Estimates for ideal, clean interfaces

Formula & Method & Remark & Work of separation [J/m²] \\
\hline
HfC (100)/Ba4As2O (001) & ML-estimated r2SCAN+rVV10 & this method failed a lab check: work of separation & 0.73 \\
Sc2C (0001)/PbSe (100) & ML-estimated r2SCAN+rVV10 & this method failed a lab check: work of separation & 2.38 \\
ZrNi3 (0001)/Na (110) & ML-estimated r2SCAN+rVV10 & - & 1.46 \\
RbPrSe2 (10-11)/CaF2 (111) & ML-estimated r2SCAN+rVV10 & - & 0.27 \\
Cu (001) coating on molybdenum disilicide-structured MoSi2 (101) & ML-estimated r2SCAN+rVV10 & this method has passed no lab check, and failed one on pairs that react & 3.31 \\
HfSe2 (0001)/CaMoO4 (112) & ML-estimated r2SCAN+rVV10 & - & 0.25 \\
Pm-3m SmRh(110) on I4/mmm In(101) & ML-estimated r2SCAN+rVV10 & - & 1.98 \\
Pm-3m LaPd3(100) on Fm-3m InTe(110) & ML-estimated r2SCAN+rVV10 & - & 2.25 \\